Surrogate-model predictions

We ran ML-estimated HSE06 on interstitial Na next to interstitial O in bixbyite In2O3 in Ia-3 (remark: shallow levels aren't counted) and found that its transition level above valence band (+1/-1) is 2.01 eV.
When substitutional iron on the tin site complexed with substitutional strontium on the tin site (FeSn–SrSn) in rutile tin dioxide is calculated with ML-HSE06 (remark: shallow levels aren't counted), the transition level above valence band (-1/-2) is 1.97 eV.
When Al on Ga's site next to Cu on Ga's site in zinc-blende GaAs in F-43m is calculated with ML-predicted HSE06 (remark: shallow levels aren't counted), the transition level above valence band (-1/-2) is 0.51 eV.
We ran ML-predicted HSE06 on substitutional aluminum on the gallium site complexed with interstitial chromium (Al$_{Ga}$–Cr$_{i}$) in β-gallium(III) oxide (remark: shallow levels aren't counted) and found that its transition level above valence band (+3/+2) is 1.39 eV.
When a substitutional aluminum dopant complexed with interstitial carbon (Al$_{Ge}$–C$_{i}$) in germanium (Ge) is calculated with surrogate HSE06 (remark: shallow levels aren't counted), the transition level above valence band (0/-1) is 0.45 eV.
When substitutional lanthanum on the indium site complexed with substitutional tungsten on the indium site (LaIn–WIn) in IGZO (InGaZnO$_4$) in P2/m, No. 10 (ordered alloy) is calculated with estimated HSE06 (remark: shallow levels aren't counted), the transition level above valence band (+3/+2) is 2.07 eV.
When a substitutional gold dopant complexed with a substitutional gold dopant (AuSi–AuSi) in silicon (Si) is calculated with ML-predicted HSE06 (remark: shallow levels aren't counted), the transition level above valence band (0/-1) is 0.67 eV.
When substitutional cadmium on the boron site complexed with substitutional indium on the boron site (CdB–InB) in h-boron nitride in P6$_3$/mmc, No. 194 is calculated with ML-estimated HSE06 (remark: shallow levels aren't counted), the transition level above valence band (+1/0) is 0.87 eV.
We ran surrogate HSE06 on substitutional silicon on the titanium site complexed with substitutional yttrium on the titanium site (SiTi–YTi) in anatase (titanium dioxide) (remark: shallow levels aren't counted) and found that its transition level above valence band (+1/0) is 1.02 eV.
We ran estimated HSE06 on substitutional tin on the aluminum site complexed with the aluminum vacancy (SnAl–VAl) in corundum (aluminum oxide) (remark: shallow levels aren't counted) and found that its transition level above valence band (-2/-4) is 6.94 eV.
We ran ML-estimated HSE06 on substitutional carbon on the silicon site complexed with interstitial beryllium (C$_{Si}$–Be$_{i}$) in beta-silicon nitride in P6$_3$/m, No. 176 (remark: shallow levels aren't counted) and found that its transition level above valence band (+2/+1) is 2.2 eV.
We ran estimated HSE06 on substitutional magnesium on the hafnium site complexed with interstitial oxygen (Mg$_{Hf}$–O$_{i}$) in monoclinic hafnia in P2$_1$/c, No. 14 (remark: shallow levels aren't counted) and found that its transition level above valence band (0/-2) is 1.73 eV.